Surrogate-model predictions

Si$_3$N$_4$ (P6$_3$/m), diffusion of interstitial Te, β-phase, neutral charge state
functional: ML-estimated DFT (r2SCAN)
migration barrier: 0.23 eV

h-BN, V$_{B}$–Ca$_{B}$ complex
functional: ML-predicted hybrid DFT (HSE06)
remark: shallow levels aren't counted
triple acceptor level (2-/3-) below E$_c$: 0.76 eV

monoclinic HfO$_2$ (P2$_1$/c), O$_{i}$–Lu$_{Hf}$ complex
functional: estimated hybrid DFT (HSE06)
E$_b$ ((Lu$_{Hf}$-O$_{i}$)$^{•}$ from Lu$_{Hf}$′ + O$_{i}^{••}$, > 0 is attractive): 0.91 eV

AlAs, P$_{Al}$–B$_{Al}$ complex
functional: ML-predicted hybrid DFT (HSE06)
E$_b$ (Fermi energy at the conduction band edge, > 0 is attractive): 0.21 eV

InP, Sc$_{In}$–Lu$_{In}$ complex
functional: ML-hybrid DFT (HSE06)
E$_b$ (neutral defects, > 0 is attractive): -0.01 eV

GaAs, F$_{i}$–Mo$_{Ga}$ complex
functional: ML-hybrid DFT (HSE06)
E$_b$ ((Mo$_{Ga}$-F$_{i}$)′ from Mo$_{Ga}^{×}$ + F$_{i}$′, > 0 is attractive): 0.3 eV

zircon-type ZrSiO$_4$, Y$_{Zr}$–S$_{O}$ complex
functional: ML-predicted hybrid DFT (HSE06)
E$_b$ (neutral defects, > 0 is attractive): 1.55 eV

ZnS (F$\bar{4}$3m), diffusion of interstitial vanadium, zinc-blende, 2+ charge state
functional: estimated DFT (r2SCAN)
migration barrier: 1.33 eV